Approximate values: calculated results with some random noise added.

Approximate r²SCAN predicts the E(d = 4.6 Å) − E(nearest pair) for q = 0 (lowest found) for a Mo atom occupying a W lattice site next to an O atom occupying a S lattice site in 2H-WS₂ (P6₃/mmc) to be about 0.0 eV.
In this work, the E(d = 4.49 Å) − E(nearest pair) for q = -2 (lowest found) for N on O's site next to Y on Hf's site in monoclinic HfO2 (P21/c) at the approximate r²SCAN level is 0.23 eV.
Question: For a C atom occupying an O lattice site next to a Sr atom occupying a Hf lattice site in ordered Hf₀.₅Zr₀.₅O₂ (Pc, ordered alloy structure), what is the E(d = 4.48 Å) − E(nearest pair) for q = -4 (lowest found) in approximate r²SCAN? Answer: about -1.0 eV.
In the case of an Al atom occupying a Hf lattice site next to a Ca atom occupying a Hf lattice site in m-HfO₂, the E(d = 4.54 Å) − E(nearest pair) for q = -3 (lowest found) from approximate r²SCAN is -0.05 eV.
For a system consisting of a P atom occupying a Ge lattice site next to the Ge vacancy in zinc-blende Si₀.₅Ge₀.₅ (F-43m, ordered alloy structure) (remark: P_Ge–v_Ge(+1) can rearrange into a lower defect; P_Ge–v_Ge can rearrange into a lower defect), the approximate r²SCAN E(d = 5.55 Å) − E(nearest pair) for q = +1 (lowest found) is 0.35 eV.
For a system consisting of B on a lattice site next to a single vacancy in Ge, the approximate r²SCAN E(d = 4.01 Å) − E(nearest pair) for q = -1 (lowest found) is -0.24 eV.
The predicted E(d = 4.08 Å) − E(nearest pair) for q = -1 (lowest found) for a F atom occupying an O lattice site next to a Mg atom occupying a Ti lattice site in rutile TiO₂ (remark: sensitive to the host's soft mode), using approximate r²SCAN, is about 0.53 eV.
If approximate r²SCAN is used for Sb on a lattice site next to Sb on a lattice site in Ge, the resulting E(d = 4.71 Å) − E(nearest pair) for q = +2 (lowest found) is -0.31 eV.
For Al on a lattice site next to Ga on a lattice site in Ge, we find the approximate r²SCAN E(d = 4.71 Å) − E(nearest pair) for q = -2 (lowest found) to be about -0.54 eV.
Result for Ga on a lattice site next to N on a lattice site in Si, approximate r²SCAN level, E(d = 5.45 Å) − E(nearest pair) for q = 0 (lowest found): 0.98 eV.
